{"compound": "(021)-oriented Cd₃SrF₆ surface", "space_group": "Cmmm, #65", "method": "an ML model of the study of adsorption in HSE06 (starting from r²SCAN's structures)", "ΔE_ads(NH₃) at the HSE06 level [eV]": -0.69}
{"compound": "(011̄1)-oriented Ba₄Te₂I₃ surface", "space_group": "P3̄m1, #164", "method": "ML-RPBE", "oxygen adsorption energy calculated with the RPBE functional [eV]": -0.79}
{"compound": "(001)-oriented V₄BC₂ surface", "space_group": "Cm, #8", "method": "ML-RPBE", "hydrogen adsorption energy calculated with the RPBE functional [eV]": -0.98}
{"compound": "(0001)-oriented Zr₁₂W₄C₉Bi₆ surface", "space_group": "P31m, #157", "method": "ML-DFT (r2SCAN)", "E_ad of F using r²SCAN [eV]": 0.21}
{"compound": "YWO3", "space_group": "P63/mmc", "system": "(10-10) surface", "method": "ML-RPBE", "chlorine adsorption energy calculated with the RPBE functional [eV]": -1.94}
{"compound": "(011̄5)-oriented Zr₃C₂ surface", "space_group": "R3̄m, #166", "method": "ML-DFT (r2SCAN)", "CO adsorption energy (r2SCAN) [eV]": -3.29}
{"compound": "(111)-oriented PdNiSi surface", "space_group": "P4/nmm, #129", "method": "ML-RPBE", "hydrogen adsorption energy calculated with the RPBE functional [eV]": -0.39}
{"compound": "ZrGa3Ge2", "space_group": "I4mm", "system": "(001) surface", "method": "ML-RPBE", "RPBE E_ad(CO) [eV]": -0.57}